Within ML-r²SCAN+rVV10, Sr2ScGe2 [Ibam] is found to have an estimated electronic band gap of 0.00 eV.

the β-Al0.25In0.5Ga1.25O3/β-Al0.5In0.5GaO3 heterojunction, strained to β-Al1.25In0.25Ga0.5O3 (−201) was studied in an ML model of a dielectric-dependent hybrid + SOC (remark: this method failed a lab check), where its valence band step from the second layer to the first layer equals -0.04 eV.

TlGeClF2 [P21/m] was studied in ML-r²SCAN+rVV10, where its estimated electronic band gap equals 3.59 eV.

Within ML-r2SCAN meta-GGA, Ge3Te5AsP [Immm] is found to have an electrical resistivity at 300 K of 52 micro-ohm cm.